Approximate values from a learned model

[ML-r2SCAN] YPt on amorphous HfO2 (remark: a learned potential made the glass): work of separation with slabs frozen at the interface geometry = 2.87 J m-2
[ML-r2SCAN] rhombohedral MoWBiNaO8 in R3c: hole eff. mass = 2.48 m0
[ML-r2SCAN] cubic Pt in Fm-3m, single silicon impurity atom: heat of solution ΔH_sol from the pure element = -1.40 eV
[ML-r2SCAN, quasi-harmonic to first order] ZnGeF6 in R-3: r²SCAN orientation-averaged coefficient of linear thermal expansion at room temperature = 22.7 ×10⁻⁶ K⁻¹
[ML-HSE06] hexagonal V2Si2Te7 in P-6: ε_∞ = 11.1
[ML-HSE06+D3] tetragonal SnGa4Zn4GeAs8 in I-42m: formation enthalpy = -0.27 eV per atom
[ML-r2SCAN] tetragonal CoNiSbTePd12 in P4mm: elastic shear modulus = 46.7 GPa
[ML-r2SCAN+rVV10 with HSE06 band edges] Fm-3m BaF2 (110)/P-3m1 AgScSe2 (10-10): valence-band edge of BaF2 above that of AgScSe2 = -4.45 eV
[ML-r2SCAN] stack with a mixed oxide of niobium (75%) and boron (25%) between amorphous SiO2 and amorphous HfO2 (remark: a learned potential made the glass; this method failed a lab check; the HfO2 is largely crystalline): V_th shift = -0.222 V
[ML-r2SCAN] TiAu in Pmma, Au and Ti on each other's sites, charge: 0: site-exchange energy for two neighboring atoms = 1.39 eV
[ML-r2SCAN] Zn on F-terminated diamond(110): energy per unit interface area = -4.11 J m-2
[ML-r2SCAN+U+rVV10] triclinic TiVS5H in P-1, (1-11) surface: ionization energy = 5.82 eV
[ML-RPBE] CoNi2In3 in Cmmm, (130) surface: DFT-RPBE adsorption energy E_ads of S = -1.35 eV
[ML-r2SCAN with hybrid band edges] amorphous Dy0.6Ta0.4O1.16N0.5 on GaN (remark: a learned potential made the glass; this method failed a lab check; 4f levels left out): conduction-edge offset (Dy0.6Ta0.4O1.16N0.5 minus GaN) = 1.07 eV
[ML-r2SCAN] tetragonal CoNi3Sr2Ge4 in P-4m2: elastic shear modulus = 50 GPa
[ML-PBEsol] trigonal BeNbV2B5 in P3m1: room-temperature resistivity = 9.9 μΩ-cm
[ML-r2SCAN] melt-quenched amorphous gallium-silicon-tellurium (24 at.% Ga, 17 at.% Si and 59 at.% Te) (remark: a learned potential made the glass): static relative permittivity = 12.9
[an ML model of a dielectric-dependent hybrid + SOC] Na0.5Ag0.5NbO3/K0.5Ag0.5NbO3 on KTa0.25Nb0.75O3(001) (remark: this method failed a lab check): conduction-band edge of K0.5Ag0.5NbO3 above that of Na0.5Ag0.5NbO3 = -0.11 eV
[ML-HSE06] triclinic Sr8Se7O in P-1, oxygen vacancy (V_O) (remark: further charges may be stable): acceptor level (−/0) above E_v = 3.44 eV
[ML-r2SCAN+rVV10] film of P4/nmm SrHCl (001) on P4/nmm BiOBr (001) (remark: this method failed a lab check): work of separation = 0.25 J m-2
[ML-r2SCAN+rVV10] CuAu (101) on VB (111) (remark: this method failed a lab check): work of separation = 3.16 J m-2
[ML-r2SCAN with HSE06 band edges] Ca2Ta2O7 in C2/m, Cl on O's site (remark: further charges may be stable): donor level (0/+) above E_v = 4.45 eV
[an ML model of a dielectric-dependent hybrid + SOC] BaxSr1−xTiO3 (x = 0.5)/SrxCa1−xTiO3 (x = 0.5) interface on SrTiO3(001) (remark: this method failed a lab check): conduction-band edge of Sr0.5Ca0.5TiO3 above that of Ba0.5Sr0.5TiO3 = 0.16 eV
[ML-r2SCAN] monoclinic Y4Si3S12 in P21/c (remark: without LO-TO splitting): ω_max(Γ) = 595 cm⁻¹
[ML-r2SCAN] tetragonal LaTaO4 in I41/a, temperature: 300: directionally averaged lattice thermal conductivity κ_l at room temperature for a monoisotopic composition (Peierls–Boltzmann equation, r2SCAN) = 3.4 W/(m·K)
[ML-r2SCAN] hexagonal Ni12Tb2Ge7 in P-6, (10-10) surface: γ_surf = 1.54 J m-2
[ML-r2SCAN+U] orthorhombic Cd2SiO4 in Imma, (101) surface, from the bulk band edges: ionization energy = 5.11 eV
[ML-r2SCAN] largely disordered AlHf on top of Al2O3, interfacial oxygen 4.5 nm⁻² (remark: a learned potential made the glass; this method failed a lab check): eWF = 3.48 eV
[ML-r2SCAN+rVV10] trigonal Nb2O5 in P-3c1: estimated E_gap = 2.88 eV
[an ML model of a learned potential] melt-quenched amorphous Mg-Si-Ti-O (cation ratio Mg:Si:Ti = 52:35:13): ρ = 2.88 g/cm3
[ML-r2SCAN] tetragonal Li4RhY5 in P4/mmm: plasma energy = 2.92 eV
[ML-r2SCAN, without spin-orbit coupling, over all directions] orthorhombic RuV2Si6 in C222: m_e* = 0.68 m0